Estimated by a model fitted to DFT

Pm-3m SrMg(110) on I41md NbP(103)
functional: ML-r2SCAN+rVV10
interfacial work of separation: 2.08 J/m²

YNi₂(100) with a Rh₂P(100) overlayer
functional: ML-r2SCAN+rVV10
interfacial work of separation: 3.94 J/m²

La₂Pd₂O₅(110) with a SrHg(111) overlayer
functional: ML-r2SCAN+rVV10
remark: this method failed a lab check: work of separation
interfacial work of separation: 1.8 J/m²

MgBe₂N₂(10-11) with an AlB2-type YSi₂(10-10) overlayer
functional: ML-r2SCAN+rVV10
remark: this method failed a lab check: work of separation
interfacial work of separation: 0.69 J/m²

Pm-3m YAg(110) on Fm-3m ThN(100)
functional: ML-r2SCAN+rVV10
interfacial work of separation: 1.68 J/m²

NdZn(111) with a PdCu₃(111) overlayer
functional: ML-r2SCAN+rVV10
interfacial work of separation: 2.86 J/m²

P43212 ZnP2(001) on Cmc21 Rb2S3(100)
functional: ML-r2SCAN+rVV10
interfacial work of separation: 0.53 J/m²

NbB(010) with a Ti₂AlC(0001) overlayer
functional: ML-r2SCAN+rVV10
interfacial work of separation: 4.1 J/m²

Nb₂Se₉(001) with a Pd₃Sn(100) overlayer
functional: ML-r2SCAN+rVV10
remark: this method failed a lab check: work of separation
interfacial work of separation: 1.79 J/m²

YNiSb(100) with a FeP₂(101) overlayer
functional: ML-r2SCAN+rVV10
interfacial work of separation: 2.42 J/m²

Mo(110)/TaSi₂(0001) (C40 type) stack
functional: ML-r2SCAN+rVV10
remark: this method has passed no lab check, and failed one on pairs that react
interfacial work of separation: 4.88 J/m²

R-3 CaSnF6(01-12) on I4/mmm Na2HgO2(001)
functional: ML-r2SCAN+rVV10
interfacial work of separation: 0.29 J/m²

CuFeO₂(01-12) with a ThGe(100) overlayer
functional: ML-r2SCAN+rVV10
remark: this method failed a lab check: work of separation
interfacial work of separation: 1.48 J/m²

Fm-3m Au(111) on R-3 YI3(0001)
functional: ML-r2SCAN+rVV10
remark: this method failed a lab check: work of separation
interfacial work of separation: 0.38 J/m²

NiSi₂(111) with a Fe₂B(101) overlayer
functional: ML-r2SCAN+rVV10
interfacial work of separation: 3.69 J/m²

NiSb(10-11) with a TiIr₃(110) overlayer
functional: ML-r2SCAN+rVV10
interfacial work of separation: 3.75 J/m²

PtIn₂(111) with a Mo₃Si(111) overlayer
functional: ML-r2SCAN+rVV10
interfacial work of separation: 2.73 J/m²

InAs(110) with a RbTmS₂(10-14) overlayer
functional: ML-r2SCAN+rVV10
interfacial work of separation: 0.5 J/m²

R-3m YOF(0001) on F-43m BAs(111)B
functional: ML-r2SCAN+rVV10
interfacial work of separation: 0.38 J/m²

Ga(010)/SrO(110) (rock salt type) stack
functional: ML-r2SCAN+rVV10
remark: this method failed a lab check: a work of adhesion's change between two substrates
interfacial work of separation: 1.48 J/m²

Fd-3m YIr2(111) on P63/mmc LiO(0001)
functional: ML-r2SCAN+rVV10
remark: this method failed a lab check: work of separation
interfacial work of separation: 3.65 J/m²

CaMoO₄(001) with a Cu(111) overlayer
functional: ML-r2SCAN+rVV10
remark: this method failed a lab check: work of separation
interfacial work of separation: 0.62 J/m²

Ni₃C(10-14) with a TiN(100) overlayer
functional: ML-r2SCAN+rVV10
interfacial work of separation: 2.85 J/m²

V₃S(100) with an YPt₂(110) overlayer
functional: ML-r2SCAN+rVV10
interfacial work of separation: 3.29 J/m²